Estimates for ideal, clean interfaces

{"formula": "monoclinic CuAl(11-2) deposited on hexagonal InN(11-20)", "xc": "ML-r2SCAN+rVV10", "remark": "this method failed a lab check: work of separation", "work of separation [J/m²]": 2.31}
{"formula": "Ca(001) on ZrSi(210) (FeB structure)", "xc": "ML-r2SCAN+rVV10", "remark": "this method has passed no lab check, and failed one on pairs that react", "work of separation [J/m²]": 1.69}
{"formula": "tetragonal Ba₂CaWO₆(110) deposited on tetragonal Ba₂SnO₄(001)", "xc": "ML-r2SCAN+rVV10", "work of separation [J/m²]": 2.12}
{"formula": "rhombohedral NaLuS₂(0001) deposited on trigonal La₂O₃(01-11)", "xc": "ML-r2SCAN+rVV10", "work of separation [J/m²]": 0.58}
{"formula": "tetragonal Mo₂N(001) deposited on hexagonal V₂AlC(0001)", "xc": "ML-r2SCAN+rVV10", "work of separation [J/m²]": 4.75}
{"formula": "cubic CdF₂(111) deposited on rhombohedral NaInSe₂(01-12)", "xc": "ML-r2SCAN+rVV10", "work of separation [J/m²]": 0.45}
{"formula": "body-centered cubic W(100) deposited on monoclinic ZrTe₃(10-1)", "xc": "ML-r2SCAN+rVV10", "work of separation [J/m²]": 2.87}
{"formula": "I4/mmm Sr4P2O(001) on P42/nmc HfO2(001)", "xc": "ML-r2SCAN+rVV10", "work of separation [J/m²]": 0.94}
{"formula": "tetragonal ZnSnP₂(101) deposited on zircon-type NbBO₄(100)", "xc": "ML-r2SCAN+rVV10", "work of separation [J/m²]": 0.65}
{"formula": "hexagonal MnSb(10-10) deposited on tetragonal SrTiN₂(001)", "xc": "ML-r2SCAN+rVV10", "remark": "this method failed a lab check: work of separation", "work of separation [J/m²]": 0.6}
{"formula": "cubic SrPd₂(100) deposited on monoclinic CoGe(001)", "xc": "ML-r2SCAN+rVV10", "work of separation [J/m²]": 2.94}
{"formula": "cubic Cu₃TaSe₄(110) deposited on cubic YNiBi(110)", "xc": "ML-r2SCAN+rVV10", "work of separation [J/m²]": 1.2}